Estimated by a model fitted to DFT

anatase O₂Ti, Mn interstitial migration, +4 charge state
functional: estimated DFT (r2SCAN)
migration barrier: 1.19 eV

4H-CSi [P6₃mc], pair made of Ta at the C position and B at the Si position (TaC–BSi)
functional: estimated hybrid DFT (HSE06)
remark: shallow levels aren't counted
donor ionization energy (1+/0): 2.32 eV